Calculated results with some random noise added

Crystal & Symmetry & Case & Functional & Remark & Result \\
\hline
silicon-I & - & substitutional As adjacent to substitutional Se & approximate HSE06 hybrid DFT & at or just beyond a band edge in HSE06 & double donor level (2+/+) above E$_v$ -0.01 eV \\
cubic boron arsenide & - & Si incorporated on the B sublattice adjacent to Si incorporated on the B sublattice & approximate HSE06 hybrid DFT & - & double donor level (2+/+) above E$_v$ 1.52 eV \\
diamond (carbon) & - & substitutional Ge adjacent to substitutional O & approximate HSE06 hybrid DFT & - & acceptor level (0/-) above E$_v$ 4.1 eV \\
α-alumina & R$\bar{3}$c & Cl incorporated on the O sublattice adjacent to Hf incorporated on the Al sublattice & approximate HSE06 hybrid DFT & - & double donor level (2+/+) above E$_v$ 6.18 eV \\
bixbyite indium oxide & Ia$\bar{3}$ & Al incorporated on the In sublattice adjacent to N incorporated on the O sublattice & approximate HSE06 hybrid DFT & - & double donor level (2+/+) above E$_v$ 1.72 eV \\
wurtzite gallium nitride & P6$_3$mc & Ca incorporated on the Ga sublattice adjacent to interstitial F & approximate HSE06 hybrid DFT & Ca_Ga–F_i(+1) can rearrange into a lower defect; Ca_Ga–F_i(0) can rearrange into a lower defect; Ca_Ga–F_i can rearrange into a lower defect & donor level (+/0) above E$_v$ -0.04 eV \\
monoclinic ZrO2 & P21/c & La on Zr's site next to a vacancy of O & approximate HSE06 hybrid DFT & - & double acceptor level (-/2-) above E$_v$ 5.2 eV \\
β-silicon nitride & - & Ti incorporated on the Si sublattice adjacent to the N vacancy & approximate HSE06 hybrid DFT & - & triple acceptor level (2-/3-) above E$_v$ 5.43 eV \\
hexagonal lanthanum oxide & - & F incorporated on the O sublattice adjacent to the O vacancy & approximate HSE06 hybrid DFT & - & triple donor level (3+/2+) above E$_v$ 3.63 eV \\
cubic yttrium oxide & - & Ge incorporated on the Y sublattice adjacent to the Y vacancy & approximate HSE06 hybrid DFT & Ge_Y–v_Y(+2) can rearrange into a lower defect; the host may rearrange around Ge_Y–v_Y(+2); a lower state of Ge_Y–v_Y(+2) may be missing; the host may rearrange around Ge_Y–v_Y(+1) & double donor level (2+/+) above E$_v$ 0.78 eV \\
α-quartz silica & P3$_2$21 & S incorporated on the O sublattice adjacent to interstitial Li & approximate HSE06 hybrid DFT & S_O–Li_i(+1) is lower with its parts further apart; the host may rearrange around S_O–Li_i(-1) & transition level (+/-) above E$_v$ 6.48 eV \\
2H-aluminum nitride & - & Ca incorporated on the Al sublattice adjacent to Zr incorporated on the Al sublattice & approximate HSE06 hybrid DFT & at or just beyond a band edge in HSE06 & double acceptor level (-/2-) above E$_v$ 5.99 eV \\